Calculated results with some random noise added

crystal  space group  case  theory  remark  result
4H-SiC  P63mc  nearest-neighbor pair of the Si vacancy and Ga substituting for Si  approximate HSE06  Ga_Si–v_Si(-4) may not be converged; Ga_Si–v_Si can rearrange into a lower defect; v_Si can rearrange into a lower defect  binding energy (attraction positive) for Ga_Si(-1) + v_Si(-3) → Ga_Si–v_Si(-4) -0.84 eV
bixbyite In2O3  Ia-3  Zn replacing an In atom next to a vacant In site  approximate HSE06  Zn_In–v_In(-4) may not be converged  binding energy (positive if they attract) (Zn_In(-1) + v_In(-3) → Zn_In–v_In(-4)) -0.79 eV
alpha-quartz SiO2  P3221  one Mg atom in place of a host Si atom and the C_Si substitutional defect side by side  approximate HSE06  C_Si–Mg_Si can rearrange into a lower defect  binding energy of the complex formed via C_Si(0) + Mg_Si(-1) → C_Si–Mg_Si(-1) 1.21 eV
monoclinic ZrO2  -  single H interstitial as a nearest neighbour of Hf at a site normally held by Zr  approximate HSE06  -  binding energy (positive if they attract) (Hf_Zr(0) + H_i(+1) → Hf_Zr–H_i(+1)) 0.43 eV
silicon  -  Cr at an interstitial site as a nearest neighbour of B substituting for Si  approximate HSE06  -  charge-conserving binding energy for B_Si(-1) + Cr_i(+1) + h⁺ → B_Si–Cr_i(+1) 0.39 eV
diamond  -  one Sn atom in place of a host C atom adjacent to substitutional Mg on the C site  approximate HSE06  -  binding energy (positive if they attract) (Mg_C(0) + Sn_C(0) → Mg_C–Sn_C(0)) 5.75 eV
rutile GeO2  P42/mnm  F_O substitutional defect adjacent to the F-on-O substitution  approximate HSE06  -  binding energy for all-neutral constituents 0.61 eV
zinc-blende GaAs  -  Cu-on-Ga substitution and Se on the As sublattice side by side  approximate HSE06  -  binding energy of the -1 complex 1.02 eV
monoclinic HfO2  -  complex of silicon in place of one hafnium atom and a nitrogen atom at an interstitial site  approximate HSE06  N_i can rearrange into a lower defect  binding energy with the Fermi level at mid-gap 1.13 eV
wurtzite BeO  P63mc  complex of B on the Be site and B at a Be site  approximate HSE06  -  binding energy (positive if they attract) (between neutral defects) 3.33 eV
wurtzite GaN  -  single Sn atom replacing Ga as a nearest neighbour of F at a site normally held by N  approximate HSE06  -  binding energy of the +1 complex 1.37 eV
alpha-Al2O3  R-3c  Ga_Al-H_i complex  approximate HSE06  -  binding energy of the -1 complex 0.37 eV
HfSiO4  I41/amd  nearest-neighbor pair of Si substituting for Hf and N substituting for O  approximate HSE06  -  binding energy associated with N_O(-1) + Si_Hf(-1) → N_O–Si_Hf(-2) 0.38 eV
zinc-blende InP  -  Si at a site normally held by In adjacent to substitutional Sn on the In site  approximate HSE06  -  binding energy with the Fermi level at the conduction band's bottom -0.19 eV
litharge-type SnO  -  N_O substitutional defect as a nearest neighbour of one Y atom in place of a host Sn atom  approximate HSE06  N_O–Y_Sn(0) has rearranged away from the named sites  binding energy for E_F pinned at mid-gap 0.29 eV
bulk 2H-WS2  -  N on the S sublattice and N on the S sublattice on neighbouring sites  approximate HSE06  -  binding energy (positive if they attract) (Fermi level at the valence band's top) 0.47 eV